Estimated by a model fitted to DFT

wurtzite ZnO, complex formed by a sodium substitutional on zinc and an interstitial manganese atom by surrogate DFT-HSE06 → binding energy Eb (energy released on pairing) for (Na(Zn)-Mnᵢ)× from Na(Zn)′ + Mnᵢ• 0.88 eV
alpha-CaF₂, complex formed by a lithium substitutional on calcium and a sodium substitutional on calcium by ML-estimated DFT-HSE06 → binding energy Eb (energy released on pairing) for Fermi energy at the conduction band edge -0.22 eV
HfO2 in Pca21, Sn on Hf's site next to W on Hf's site by ML-estimated DFT-HSE06 → binding energy Eb (energy released on pairing) for (Sn(Hf)-W(Hf))′′′ from Sn(Hf)′′ + W(Hf)′ -0.1 eV
h-BN, complex formed by a gallium substitutional on boron and an interstitial cobalt atom by ML-DFT-HSE06 → binding energy Eb (energy released on pairing) for (Ga(B)-Coᵢ)′ from Ga(B)× + Coᵢ′ 2.82 eV
α-quartz SiO₂ in P3₂21, #154, complex formed by a niobium substitutional on silicon and an interstitial sodium atom by ML-DFT-HSE06 → binding energy Eb (energy released on pairing) for (Nb(Si)-Naᵢ)• from Nb(Si)× + Naᵢ• 0.29 eV
monoclinic Ga₂O₃, complex formed by a tin substitutional on gallium and a tellurium substitutional on oxygen by ML-estimated DFT-HSE06 → binding energy Eb (energy released on pairing) for (Sn(Ga)-Te(O))• from Sn(Ga)• + Te(O)× -0.12 eV
zinc-blende ZnS, complex formed by a scandium substitutional on zinc and an yttrium substitutional on zinc by ML-predicted DFT-HSE06 → binding energy Eb (energy released on pairing) for Fermi energy at mid-gap -0.27 eV
wurtzite GaN in P6₃mc, #186, complex formed by an interstitial iron atom and an interstitial hydrogen atom by ML-predicted DFT-HSE06 → binding energy Eb (energy released on pairing) for neutral pair from neutral constituents 1.62 eV
tungstenite (WS₂) in P6₃/mmc, #194, complex formed by a zinc substitutional on tungsten and an interstitial sodium atom by ML-predicted DFT-HSE06 → binding energy Eb (energy released on pairing) for neutral pair from neutral constituents 1.94 eV
4H-SiC, complex formed by an aluminum substitutional on silicon and a germanium substitutional on carbon by surrogate DFT-HSE06 → binding energy Eb (energy released on pairing) for (Al(Si)-Ge(C))× from Al(Si)′ + Ge(C)• 0.77 eV
zinc-blende SiGe in F-43m, Na on Ge's site next to a vacancy of Ge, an ordered alloy by estimated DFT-HSE06 → binding energy Eb (energy released on pairing) for (Na(Ge)-Vac(Ge))• from Na(Ge)• + Vac(Ge)× 1.86 eV
w-AlN, complex formed by an iron substitutional on aluminum and an interstitial carbon atom by surrogate DFT-HSE06 → binding energy Eb (energy released on pairing) for neutral pair from neutral constituents 1.06 eV
monoclinic ZrO2 in P21/c, F on O's site next to Ni on Zr's site by surrogate DFT-HSE06 → binding energy Eb (energy released on pairing) for Fermi energy at the conduction band edge 1.02 eV
A-La₂O₃, complex formed by a carbon substitutional on lanthanum and an oxygen vacancy defect by surrogate DFT-HSE06 → binding energy Eb (energy released on pairing) for (C(La)-Vac(O))•••• from C(La)•• + Vac(O)•• 0.42 eV
ordered Hf₀.₅Zr₀.₅O₂ in Pc, #7, complex formed by a bromine substitutional on oxygen and a tantalum substitutional on hafnium, ordered alloy by ML-estimated DFT-HSE06 → binding energy Eb (energy released on pairing) for Fermi energy at mid-gap -0.01 eV
alpha-Al2O3 in R-3c, B on Al's site next to interstitial Ni by ML-predicted DFT-HSE06 → binding energy Eb (energy released on pairing) for (B(Al)-Niᵢ)′′ from B(Al)′′ + Niᵢ× 2.08 eV